According to ML-HSE06+SOC, Zn0.75Cd0.25Te/In0.5625Ga0.4375As0.5625Sb0.4375 on GaSb(001) (remark: this method failed a lab check) has a valence band offset (Zn₀.₇₅Cd₀.₂₅Te relative to In₀.₅₆₂₅Ga₀.₄₃₇₅As₀.₅₆₂₅Sb₀.₄₃₇₅) of -0.39 eV.
According to ML-HSE06+SOC, In0.0625Ga0.9375N/In0.3125Al0.3125Ga0.375N on ZnO(10−10) (remark: this method failed a lab check) has a valence band offset (In₀.₀₆₂₅Ga₀.₉₃₇₅N relative to In₀.₃₁₂₅Al₀.₃₁₂₅Ga₀.₃₇₅N) of -0.02 eV.